Calculated results with some random noise added

approximate HSE06 predicts that B on Si's site in α-quartz SiO2 has a transition level above valence band (+1/0) of 0.42 eV.
approximate HSE06 gives substitutional barium on the hafnium sublattice paired with a magnesium atom occupying a hafnium site in baddeleyite-type HfO2 (remark: the host may rearrange around Ba_Hf–Mg_Hf(-2)) a transition level above valence band (-2/-4) of 2.86 eV.
approximate HSE06 gives Ge on Ga's site next to interstitial H in β-Ga2O3 an energy of the +2/0 transition above the valence band top of 4.04 eV.